# Surrogate-model predictions for materials that may not exist (not first-principles results)

## Ba2Ta2O7 [Imma], (101) surface, from the bulk band edges
ML-r2SCAN+rVV10 results
valence band maximum below the vacuum level: 5.45 eV

## Nb3Ir on amorphous Al2O3
ML-r2SCAN results
remark: a learned potential made the glass
W_sep (unrelaxed): 2.70 J m⁻²

## Cu2ZnSnS4 [I-42m], Sn on Zn's site, in the growth that favours it most
ML-r2SCAN with HSE06 band edges results
remark: further charges may be stable
formation energy with the Fermi level at midgap: 1.20 eV

## Y3AsTe2 [C2/m]
ML-r2SCAN+rVV10 results
predicted energy band gap: 0.00 eV

## Pd8Ge2Se [C2/m]
ML-HSE06 results
predicted energy band gap: 0.00 eV

## niobium nitride (100) contact to single-layer tin selenide
ML-r2SCAN+rVV10 results
Wad (unrelaxed): 1.52 J m⁻²

## TiRh6Cu(1 0 2) surface [P4/mmm]
ML-r2SCAN results
E_vac − EF: 4.67 eV

## Fe4RuIr5 [P4/mmm], neutral Ir vacancy, Ir-rich
ML-r2SCAN results
ΔEf: 1.90 eV

## cubic Mo3Ga(100) on an orthorhombic Li2PdO2(011) substrate
ML-r2SCAN+rVV10 results
remark: this method failed a lab check
work of separation per unit area: 2.22 J m⁻²

## La5Ni2Al [I4/mcm]
ML-r2SCAN results
rigidity modulus: 11.7 GPa

## Y5P5S2 [Fd-3m]
ML-r2SCAN+rVV10 results
B0: 83 GPa

## P63/mmc Co(0001) on R-3c AlF3(0001)
ML-r2SCAN+rVV10 with HSE06 band edges results
remark: this method failed a lab check
Schottky barrier height for electrons: 3.67 eV

## orthorhombic BaPdS2(110) covered by L12 NbRh3(111)
ML-r2SCAN+rVV10 with HSE06 band edges results
remark: this method failed a lab check
Schottky barrier height for electrons: -0.01 eV

## RbYSiS4 [P21], (10-2) surface
ML-r2SCAN results
O adsorption energy (r2SCAN): 1.24 eV

## LiGdTe2(0001) surface [P3m1]
ML-r2SCAN results
surface energy γ: 0.27 J m⁻²

## AgRhSe2 [C2/m]
ML-r2SCAN results
isotopically pure average lattice thermal conductivity at 300 K (r2SCAN, BTE): 4.5 W m⁻¹ K⁻¹

## ZnNi8O10 [I4_1]
ML-r2SCAN+U results
effective mass (holes): 2.44 m₀

## Rb2CaGeB4O10 [P2_1/m], Pr substitutional on Ca
ML-DD-RSH-CAM results
remark: further charges may be stable; 4f levels left out
(1+/0) level relative to the valence band maximum: 7.32 eV

## amorphous La54Si46 oxynitride with 17% N
ML-HSE06 results
remark: a learned potential made the glass
predicted band gap including tail states: 4.53 eV

## Nb13Cu3As3Se19 [I-43m]
ML-r2SCAN+rVV10 results
predicted energy band gap: 0.00 eV

## Nb3Mn8Ga [P3m1]
ML-r2SCAN results
E_form: -0.04 eV per atom

## amorphous Al46Si47Ti7 oxide
ML-r2SCAN results
remark: a learned potential made the glass
predicted band gap including tail states: 3.23 eV

## Fe3Ba5(2 2 1) surface [Cmmm]
ML-RPBE results
DFT (RPBE) adsorption energy for S*: -2.85 eV

## Hf2Rh3Co [P4_332]
ML-r2SCAN, quasi-harmonic to first order results
average linear CTE at 300 K (r2SCAN): 8.4 ×10⁻⁶ K⁻¹